Formula & Space group & System & Method & Remark & Result \\
\hline
Al$_2$Pd$_9$Co & P4/mmm, tetragonal & - & ML-DFT (r2SCAN) & - & plasma energy ħω_p 3.93 eV \\
La2O2(O2) & P-1 & - & ML-DFT (r2SCAN) & without LO-TO splitting & highest Γ-point phonon frequency 969 1/cm \\
Zr2AlSi2 & P4/mbm & (221) surface & ML-DFT (r2SCAN) & - & E$_{vac}$ − E$_F$ 4.13 eV \\
barium hexafluorostannate (01$\bar{1}$2)/gold(110) & - & - & ML-r2SCAN+rVV10 & this method failed a lab check & W$_{sep}$ 0.50 J/m^2 \\
iridium(111) on tin monoxide (001) & - & - & ML-r2SCAN+rVV10 & this method failed a lab check & W$_{sep}$ 2.14 J/m^2 \\
(0001) MgCo$_3$ surface & P6$_3$/mmc, hexagonal & - & ML-RPBE & - & HCOO adsorption energy (RPBE) -1.99 eV \\
YO$_4$Rh$_3$ & P4/mmm, tetragonal & - & ML-DFT (r2SCAN) & - & plasma energy ħω_p 3.93 eV \\
bismuth metasilicate (100)/copper gallium diselenide (110) heterostructure & - & - & ML-r2SCAN+rVV10 with HSE06 band edges & - & valence band offset of Bi$_2$SiO$_5$ with respect to CuGaSe$_2$ -2.60 eV \\